# Predictions of a model fitted to DFT for possibly hypothetical materials

Crystal; Space group; Case; Theory; Ionization potential [eV]
TlCd2F5(111) surface; Cmcm; -; ML-DFT-r2SCAN; 6.83
As3ThS2(20-1) surface; C2/m; -; ML-r2SCAN+rVV10; 5.15
YHf3Mg3N7(02-1) surface; P1; -; ML-DFT-r2SCAN; 3.81
strontium hexafluorotitanate(101) surface; I4/m; -; ML-DFT-r2SCAN; 9.56
C10H18N2O2; P-1; (11-1) surface; ML-r2SCAN+rVV10; 5.55
Ta2TiS9; P-1; (010) surface; ML-r2SCAN+rVV10; 5.06
Zn2PdO4(110) surface; P4122; -; ML-DFT-r2SCAN; 5.90
Be3Zn3H4C4O8(11-20) surface; P3m1; -; ML-DFT-r2SCAN; 5.77